Neural-network predictions:

ML-DFT-r2SCAN run on Na2Au2Si2S6 [C2] finished: conduction-band effective mass = 0.51 m₀